Estimates, from a fitted model

Working with NaLuP4O12? Remember its ML-estimated highest zone-centre phonon frequency is 1300 cm⁻¹.